At the ML model of a dielectric-dependent hybrid+SOC level, the AgNbO$_3$/BiYO$_3$ interface (substrate: PbHfO$_3$(001)) (remark: this method failed a lab check) shows a CBM of the second layer relative to the first layer of 1.60 eV. According to an ML model of a dielectric-dependent hybrid+SOC, the K$_{0.5}$Na$_{0.5}$Ta$_{0.25}$Nb$_{0.75}$O$_3$/Na$_{0.5}$Ag$_{0.5}$Nb$_{0.25}$Sb$_{0.75}$O$_3$ interface (substrate: K$_{0.5}$Na$_{0.5}$Ta$_{0.25}$Nb$_{0.75}$O$_3$(001)) (remark: this method failed a lab check) has a CBM of the second layer relative to the first layer of -0.07 eV. At the ML model of a dielectric-dependent hybrid+SOC level, the Sr$_{0.5}$Pb$_{0.5}$TiO$_3$/PbTiO$_3$ interface (substrate: GdScO$_3$(001)) (remark: this method failed a lab check) shows a CBM of the second layer relative to the first layer of -0.12 eV. According to an ML model of a dielectric-dependent hybrid+SOC, the Ba$_{0.5}$Sr$_{0.5}$TiO$_3$/NaSbO$_3$ interface (substrate: KNbO$_3$(001)) (remark: this method failed a lab check) has a CBM of the second layer relative to the first layer of -1.28 eV. At the ML model of a dielectric-dependent hybrid+SOC level, the PbZrO$_3$/PbHfO$_3$ interface (substrate: NaTa$_{0.5}$Sb$_{0.5}$O$_3$(001)) (remark: this method failed a lab check) shows a CBM of the second layer relative to the first layer of -0.15 eV. According to an ML model of a dielectric-dependent hybrid+SOC, the β-In$_{0.5}$Ga$_{1.5}$O$_3$/β-Al$_{0.5}$In$_{0.25}$Ga$_{1.25}$O$_3$ interface (substrate: β-Ga$_2$O$_3$(001)) (remark: this method failed a lab check) has a CBM of the second layer relative to the first layer of 0.53 eV. According to an ML model of a dielectric-dependent hybrid+SOC, KTa0.25Nb0.75O3/KNbO3 on SrTiO3(001) (remark: this method failed a lab check) has a CBM of the second layer relative to the first layer of -0.09 eV. At the ML model of a dielectric-dependent hybrid+SOC level, β-Al0.5In0.5GaO3/β-Al0.5In0.25Ga1.25O3 on β-Al0.75In0.5Ga0.75O3(010) (remark: this method failed a lab check) shows a CBM of the second layer relative to the first layer of 0.28 eV. At the ML model of a dielectric-dependent hybrid+SOC level, La0.5Bi0.5Al0.25Sc0.75O3/PbTiO3 on GdScO3(001) (remark: this method failed a lab check) shows a CBM of the second layer relative to the first layer of -1.05 eV. At the ML model of a dielectric-dependent hybrid+SOC level, the KNbO$_3$/Ba$_{0.5}$Ca$_{0.5}$Zr$_{0.25}$Hf$_{0.75}$O$_3$ interface (substrate: PbSnO$_3$(001)) (remark: this method failed a lab check) shows a CBM of the second layer relative to the first layer of 2.55 eV. According to an ML model of a dielectric-dependent hybrid+SOC, the KNb$_{0.25}$Sb$_{0.75}$O$_3$/Ba$_{0.5}$Sr$_{0.5}$Sn$_{0.75}$Ge$_{0.25}$O$_3$ interface (substrate: LaScO$_3$(001)) (remark: this method failed a lab check) has a CBM of the second layer relative to the first layer of 0.47 eV. According to an ML model of a dielectric-dependent hybrid+SOC, the BiInO$_3$/PbZr$_{0.25}$Ti$_{0.75}$O$_3$ interface (substrate: Sr$_{0.5}$Pb$_{0.5}$TiO$_3$(001)) (remark: this method failed a lab check) has a CBM of the second layer relative to the first layer of -0.92 eV. At the ML model of a dielectric-dependent hybrid+SOC level, the β-AlIn$_{0.25}$Ga$_{0.75}$O$_3$/β-AlIn$_{0.5}$Ga$_{0.5}$O$_3$ interface (substrate: β-Al$_{0.75}$In$_{0.5}$Ga$_{0.75}$O$_3$($\bar{2}$01)) (remark: this method failed a lab check) shows a CBM of the second layer relative to the first layer of -0.21 eV. At the ML model of a dielectric-dependent hybrid+SOC level, the NaSbO$_3$/CaSnO$_3$ interface (substrate: La$_{0.5}$Bi$_{0.5}$AlO$_3$(001)) (remark: this method failed a lab check) shows a CBM of the second layer relative to the first layer of 1.69 eV. At the ML model of a dielectric-dependent hybrid+SOC level, the K$_{0.5}$Na$_{0.5}$NbO$_3$/La$_{0.5}$Y$_{0.5}$ScO$_3$ interface (substrate: PrScO$_3$(001)) (remark: this method failed a lab check) shows a CBM of the second layer relative to the first layer of 3.15 eV. At the ML model of a dielectric-dependent hybrid+SOC level, BiScO3/SrSnO3 on BiScO3(001) (remark: this method failed a lab check) shows a CBM of the second layer relative to the first layer of -0.55 eV. At the ML model of a dielectric-dependent hybrid+SOC level, the β-Sc$_{0.25}$In$_{1.75}$O$_3$/β-AlGaO$_3$ interface (substrate: β-In$_{0.25}$Ga$_{1.75}$O$_3$($\bar{2}$01)) (remark: this method failed a lab check) shows a CBM of the second layer relative to the first layer of 1.15 eV. At the ML model of a dielectric-dependent hybrid+SOC level, the β-In$_{0.5}$Ga$_{1.5}$O$_3$/β-Al$_{0.25}$In$_{0.5}$Ga$_{1.25}$O$_3$ interface (substrate: β-Al$_{0.5}$In$_{0.25}$Ga$_{1.25}$O$_3$(010)) (remark: this method failed a lab check) shows a CBM of the second layer relative to the first layer of 0.20 eV. According to an ML model of a dielectric-dependent hybrid+SOC, the KTa$_{0.75}$Nb$_{0.25}$O$_3$/KTa$_{0.25}$Sb$_{0.75}$O$_3$ interface (substrate: Ba$_{0.5}$Sr$_{0.5}$TiO$_3$(001)) (remark: this method failed a lab check) has a CBM of the second layer relative to the first layer of -0.63 eV. At the ML model of a dielectric-dependent hybrid+SOC level, PbTiO3/AgTaO3 on NaSbO3(001) (remark: this method failed a lab check) shows a CBM of the second layer relative to the first layer of 0.32 eV. At the ML model of a dielectric-dependent hybrid+SOC level, the β-Al$_{1.5}$Ga$_{0.5}$O$_3$/β-AlIn$_{0.25}$Ga$_{0.75}$O$_3$ interface (substrate: β-Al$_{0.75}$Ga$_{1.25}$O$_3$($\bar{2}$01)) (remark: this method failed a lab check) shows a CBM of the second layer relative to the first layer of -0.64 eV. At the ML model of a dielectric-dependent hybrid+SOC level, the PbSn$_{0.25}$Ti$_{0.75}$O$_3$/AgSbO$_3$ interface (substrate: GdScO$_3$(001)) (remark: this method failed a lab check) shows a CBM of the second layer relative to the first layer of -1.81 eV. At the ML model of a dielectric-dependent hybrid+SOC level, the Sr$_{0.5}$Pb$_{0.5}$HfO$_3$/PbTiO$_3$ interface (substrate: Sr$_{0.5}$Pb$_{0.5}$ZrO$_3$(001)) (remark: this method failed a lab check) shows a CBM of the second layer relative to the first layer of -1.69 eV. At the ML model of a dielectric-dependent hybrid+SOC level, β-Al0.5Ga1.5O3/β-In0.5Ga1.5O3 on β-Ga2O3(010) (remark: this method failed a lab check) shows a CBM of the second layer relative to the first layer of -0.97 eV. According to an ML model of a dielectric-dependent hybrid+SOC, the BiScO$_3$/AgNbO$_3$ interface (substrate: Sr$_{0.5}$Ca$_{0.5}$TiO$_3$(001)) (remark: this method failed a lab check) has a CBM of the second layer relative to the first layer of -1.49 eV. According to an ML model of a dielectric-dependent hybrid+SOC, the PbTiO$_3$/Ba$_{0.5}$Ca$_{0.5}$TiO$_3$ interface (substrate: KNbO$_3$(001)) (remark: this method failed a lab check) has a CBM of the second layer relative to the first layer of 0.02 eV. According to an ML model of a dielectric-dependent hybrid+SOC, Ba0.5Pb0.5ZrO3/Ba0.5Pb0.5Zr0.75Ge0.25O3 on PrScO3(001) (remark: this method failed a lab check) has a CBM of the second layer relative to the first layer of 0.10 eV. According to an ML model of a dielectric-dependent hybrid+SOC, the Y$_{0.5}$Bi$_{0.5}$GaO$_3$/KTa$_{0.25}$Nb$_{0.75}$O$_3$ interface (substrate: PbTiO$_3$(001)) (remark: this method failed a lab check) has a CBM of the second layer relative to the first layer of -2.01 eV. At the ML model of a dielectric-dependent hybrid+SOC level, the Ba$_{0.5}$Pb$_{0.5}$Hf$_{0.5}$Ti$_{0.5}$O$_3$/BaHf$_{0.5}$Sn$_{0.5}$O$_3$ interface (substrate: SrSnO$_3$(001)) (remark: this method failed a lab check) shows a CBM of the second layer relative to the first layer of 2.25 eV. According to an ML model of a dielectric-dependent hybrid+SOC, the Ba$_{0.5}$Sr$_{0.5}$ZrO$_3$/PbTiO$_3$ interface (substrate: LSAT(001)) (remark: this method failed a lab check) has a CBM of the second layer relative to the first layer of -1.61 eV. According to an ML model of a dielectric-dependent hybrid+SOC, CaSn0.5Ge0.5O3/SrHf0.75Sn0.25O3 on SrHf0.75Sn0.25O3(001) (remark: this method failed a lab check) has a CBM of the second layer relative to the first layer of 2.65 eV. According to an ML model of a dielectric-dependent hybrid+SOC, the K$_{0.5}$Na$_{0.5}$Nb$_{0.75}$Sb$_{0.25}$O$_3$/CaSnO$_3$ interface (substrate: SrTiO$_3$(001)) (remark: this method failed a lab check) has a CBM of the second layer relative to the first layer of 1.28 eV.